Ga0.6875In0.3125As/In0.4375Al0.5625As0.9375P0.0625 heterostructure on InP(001) | ML-HSE06 + spin-orbit coupling (remark: this method failed a lab check) | band offset VBM(first layer) − VBM(second layer): 0.4 eV
In0.25Ga0.75As0.5625Sb0.4375/GaSb0.4375As0.5625 heterostructure on AlAs(001) | ML-HSE06 + spin-orbit coupling (remark: this method failed a lab check) | band offset VBM(first layer) − VBM(second layer): 0.1 eV
AlP0.0625As0.9375/Hg0.375Zn0.625Se0.625Te0.375 heterostructure on In0.25Al0.75Sb(001) | ML-HSE06 + spin-orbit coupling (remark: this method failed a lab check) | band offset VBM(first layer) − VBM(second layer): 0.0 eV
Ga0.4375Al0.5625As/MgSe0.5S0.5 heterostructure on GaAs(110) | ML-HSE06 + spin-orbit coupling (remark: this method failed a lab check) | band offset VBM(first layer) − VBM(second layer): 2.0 eV
InSb0.4375P0.5625/AlAs0.125P0.25Sb0.625 heterostructure on InAs(110) | ML-HSE06 + spin-orbit coupling (remark: this method failed a lab check) | band offset VBM(first layer) − VBM(second layer): 0.2 eV
In0.5Al0.5P/AlAs0.5P0.5 on GaP(001) | ML-HSE06 + spin-orbit coupling (remark: this method failed a lab check) | band offset VBM(first layer) − VBM(second layer): 0.1 eV
Al0.9375In0.0625Sb/GaSb heterostructure on InP(110) | ML-HSE06 + spin-orbit coupling (remark: this method failed a lab check) | band offset VBM(first layer) − VBM(second layer): -0.4 eV
GaSb/Al0.375Ga0.625P0.5Sb0.5 heterostructure on Si0.75Ge0.25(001) | ML-HSE06 + spin-orbit coupling (remark: this method failed a lab check) | band offset VBM(first layer) − VBM(second layer): 0.9 eV
InAs/Ga0.4375Al0.5625Sb heterostructure on In0.25Ga0.75Sb(001) | ML-HSE06 + spin-orbit coupling (remark: this method failed a lab check) | band offset VBM(first layer) − VBM(second layer): -0.3 eV
In0.5625Al0.4375As0.5625Sb0.4375/In0.0625Ga0.9375As0.125Sb0.875 heterostructure on AlAs(001) | ML-HSE06 + spin-orbit coupling (remark: this method failed a lab check) | band offset VBM(first layer) − VBM(second layer): -0.5 eV
Si0.84375Ge0.15625/Hg0.125Mg0.875S on Si(001) | ML-HSE06 + spin-orbit coupling (remark: this method failed a lab check) | band offset VBM(first layer) − VBM(second layer): 1.8 eV
Cd0.5625Zn0.4375Se/Al0.5625In0.4375As heterostructure on InP(001) | ML-HSE06 + spin-orbit coupling (remark: this method failed a lab check) | band offset VBM(first layer) − VBM(second layer): -0.6 eV
Hg0.1875Mg0.8125S0.6875Te0.3125/In0.25Ga0.75Sb on GaSb(001) | ML-HSE06 + spin-orbit coupling (remark: this method failed a lab check) | band offset VBM(first layer) − VBM(second layer): -1.5 eV
Al0.4375In0.5625As/GaSb0.9375As0.0625 heterostructure on In0.125Al0.875Sb(001) | ML-HSE06 + spin-orbit coupling (remark: this method failed a lab check) | band offset VBM(first layer) − VBM(second layer): -0.6 eV
In0.0625Ga0.9375As/Zn0.125Cd0.25Mg0.625S on GaAs(001) | ML-HSE06 + spin-orbit coupling (remark: this method failed a lab check) | band offset VBM(first layer) − VBM(second layer): 2.1 eV
In0.8125Al0.1875As0.5625P0.4375/In0.8125Al0.1875As0.6875P0.3125 heterostructure on AlAs0.25Sb0.75(001) | ML-HSE06 + spin-orbit coupling (remark: this method failed a lab check) | band offset VBM(first layer) − VBM(second layer): 0.0 eV